Formula & Symmetry & Functional & Estimated band gap [eV] \\
\hline
Na3Sr3Cd & Imm2 & ML-DFT-r2SCAN & 0.00 \\